At the ML-DFT-r2SCAN level, ScCrC2 (space group No. 59) shows an unscreened intraband plasma energy of 2.62 eV.

According to ML-DFT-r2SCAN, Sr2ZrMnPd2 (space group Imma) has a reflectivity at the dip wavelength of 41.0 %.

According to ML-DFT-r2SCAN, Ag4PdIr (space group C2/c) has a spontaneous magnetization of 0.023 T.

At the ML-DFT-r2SCAN level, a neutral vacancy on the La sublattice in LaCu4In (space group No. 216) (La-rich growth conditions) shows a formation energy before geometry optimization of 3.11 eV.